Predictions of a model fitted to DFT for known or invented materials (not calculations).

With ML-r2SCAN+rVV10, we obtain for ZrSn2S6 (P-31m) a cohesive energy E_c including the spin-orbit interaction of 4.34 eV/atom.

Calculations on Ca₂Au₂Pt₃ (C2/m, No. 12) with ML-r2SCAN yield a cohesive energy E_c including the spin-orbit interaction of 4.50 eV/atom.